Values estimated by a neural network for materials that may not exist (not first-principles results)

ML-r2SCAN meta-GGA predicts that Mg4GeSn (space group P4/mmm) (at 300 K) has an isotopically pure lattice thermal conductivity of 6.7 W/(m K).
ML-r2SCAN meta-GGA predicts that a monoclinic Ac2 O6 Sb1 Sc1(111) slab (space group C2/c) has a surface energy of 0.80 J/m2.
ML-r2SCAN meta-GGA gives a monoclinic barium molybdenum ruthenium oxide Ba9Mo3Ru2O19(11-3) slab (space group P21/c) a work function of 2.53 eV.
ML-r2SCAN meta-GGA gives Mo and Li on each other's sites in CsLiMoO4 (space group F-43m) (charge: 0) an energy to exchange two nearby atoms of 5.43 eV.
ML-r²SCANh gives monoclinic indium gallium copper sulfide InGaCuS3 (space group C2) an energy of formation of -0.68 eV/atom.
ML-r²SCAN+rVV10 with HSE06 band edges gives orthorhombic NaAlF4(010) on an orthorhombic Bi2SiO5(100) substrate a valence offset (film less substrate) of -2.44 eV.
ML-HSE06 + spin-orbit coupling predicts that MgS0.625Se0.25Te0.125/Hg0.4375Cd0.5625S0.625Se0.375, (110) orientation, at the in-plane lattice constant of InAs (remark: this method failed a lab check) has a hole barrier from the first layer into the second of -0.34 eV.
ML-DFT (PBEsol) gives the (211) surface of Y10Zr5Ge12 (space group P4/mbm) a work function of 3.50 eV.
ML-r2SCAN meta-GGA predicts that orthorhombic yttrium oxyorthogermanate (Y2GeO5) (space group Pnma) has a static permittivity of 12.7.
ML-r2SCAN meta-GGA predicts that a monoclinic Be2 In3 Mn2 Rh5 Se16(001) slab (space group P2/m) has an ionization energy of 5.37 eV.
ML-RPBE gives a hexagonal As2 Ge1 In1 Pt2(0001) slab (space group P63/mmc) an adsorption energy of C by RPBE of 4.24 eV.
ML-r²SCAN+rVV10 predicts that amorphous In35Se32S33 (remark: a learned potential made the glass) has a Young's modulus of 34.5 GPa.
ML-HSE06 hybrid DFT predicts that substitutional C on the N site in cubic N2 Si1 (space group Pa-3) (remark: further charges may be stable) has a transition level above valence band (+1/0) of 0.51 eV.
ML-RPBE gives a tetragonal intermetallic ScHf2Al2(001) slab (space group P4/mbm) an adsorption energy of OOH by RPBE of 1.59 eV.
ML-r2SCAN meta-GGA gives amorphous Ag20Ge13Se49S18 (remark: a learned potential made the glass) a static dielectric constant of 15.0.
ML-HSE06 hybrid DFT gives a monoclinic Ni3 O2 S1(010) slab (space group Cc) (from the bulk band edges) an ionization energy of 6.28 eV.